Surrogate-model predictions (not calculations)

ML-r²SCAN+rVV10 with HSE06 band edges predicts that a hydrogen monovacancy in H10PdC5N3Cl3 (space group P-1) (remark: further charges may be stable) has a (0/-) CTL above the VBM of 2.79 eV. ML-r2SCAN meta-GGA gives MnZr4In6 (space group Cm) a plasma frequency ωp of 2.15 eV.